Note: every value here is a machine-learned estimate of the named method's result; none was calculated or measured. Some random noise has been added.

Based on ML-estimated r²SCAN+rVV10, the relaxed separation work for TiN(001) bonded to pseudobrookite-structured Ta<sub>3</sub>N<sub>5</sub>(110) with 12.5 O atoms per square nanometre in between (remark: this method failed its lab check) is estimated at 0.91 J/m2.
In this work, the interfacial dopant segregation energy for the VGe<sub>2</sub>/Si(111) interface with a single Cr interstitial (remark: an idealized interface) at the ML-estimated DFT-r2SCAN level is -2.31 eV.
The value we adopt for the ML-estimated DFT-HSE06 overall binding energy of the B2In2V cluster in Si (remark: all defects neutral) is 4.35 eV.
The ML-estimated DFT-r2SCAN data give the segregation energy (minimum dopant energy over interface sites minus its energy within the semiconductor) for the Au/Si(111) heterointerface hosting a single Ge atom replacing Si (remark: an idealized interface) as 0.1 eV.
ML-estimated DFT-r2SCAN | the F interstitial placed at the alpha-FeSi<sub>2</sub>-on-Si(001) interface (remark: an idealized interface) | segregation energy | -2.8 eV
The ML-estimated DFT-r2SCAN result for the work of separation (relaxed, with the impurity staying on whichever surface gives the lower energy) of a layer of Tl(0001) on a substrate of delafossite-structured PtCoO<sub>2</sub>(11-20) with 4.6 atoms/nm² of B sandwiched between them (remark: not checked against measurements) is about 0.40 J/m2.
The predicted E_bind for neutral pair from neutral constituents (positive if bound) for the Co_Ge-Se_Si complex in zincblende Si0.5Ge0.5 (compositionally ordered alloy), using ML-estimated DFT-HSE06, is 2.12 eV.
In this work, the relaxed work of adhesion for Sr(111) bonded to Al-terminated 211 MAX-structured Ti<sub>2</sub>AlC(0001) with H at 2.00 monolayer coverage in between (remark: this method has passed no lab check, and failed one on pairs that react) at the ML-estimated r²SCAN+rVV10 level is 0.7 J/m2.
ML-estimated r²SCAN+rVV10 work of separation for the Hf(0001)-on-anti-CdI2-structured Ta<sub>2</sub>C(01-11) interface carrying Al at 8.6 atoms per nm² (remark: this method has passed no lab check, and failed one on pairs that react): 3.72 J/m2.
For a cluster of one Sb substituted next to a vacancy in diamond cubic Si (Fd-3m) with an extra vanadium atom between lattice sites attached, we find the ML-estimated DFT-HSE06 trap binding energy (last interstitial only, all species neutral, positive if trapped) to be 2.9 eV.
We report the ML-estimated DFT-r2SCAN dopant segregation energy (best interface site relative to the semiconductor interior, negative if the interface is preferred) for an interstitial F atom at the buried interface of Ni<sub>2</sub>Ge-covered Ge(110) (remark: an idealized interface) as -1.07 eV.
Property: binding energy (positive if they attract) (between neutral defects); system: interstitial vanadium next to a substitutional silver atom in diamond cubic Si (Fd-3m, cubic); ML-estimated DFT-HSE06 value: 2.2 eV.
Method: ML-estimated r²SCAN+rVV10; property: film-substrate work of separation (including relaxation, with the impurity remaining on the surface where it is more stable); structure: X1 oxyorthosilicate-structured La<sub>2</sub>SiO<sub>5</sub>(100) covered first with 4.8 atoms of Cr per square nanometre and then with Sb(0001) (remark: this method failed a lab check: a work of adhesion's change between two substrates); value: about 0.31 J/m2.
At the ML-estimated DFT-HSE06 level, the binding energy (neutral defects, isolated defects minus complex) for a Mo substitutional adjacent to a Sc interstitial defect in Si is about 1.9 eV.
